# Values estimated by a neural network for possibly hypothetical materials (not calculations)

Formula	Space group	Theory	Result
Cs5LuW4O16	C2/c	ML-r²SCAN shifted to the HSE06 gap	onset of direct absorption at 10 per μm 6.44 eV
Ga2Li2GeSe6	#9	ML-r²SCAN + spin-orbit coupling	valence spin splitting 4.57 meV
GaFe3Si2	#191	ML-DFT-r2SCAN	size of the spin polarisation at Fermi level 0.0 %
TeH6Br2	#12	ML-r²SCAN+rVV10	hole density of states mass 2.73 m_e
Ag3Y6CaTe6Se11	#225	ML-r²SCAN+rVV10	Poisson ratio 0.352
PtPd3Mo2	#25	ML-DFT-r2SCAN	resistivity times mean free path 9.4 ×10⁻¹⁶ Ω m²
CsPrS2	P63/mmc	ML-r²SCAN+rVV10	hole mass (along c) 4.0 m_e
Ca5Mg4Ir4	I4/m	ML-DFT-r2SCAN	reflectance (633 nm) 55.3 %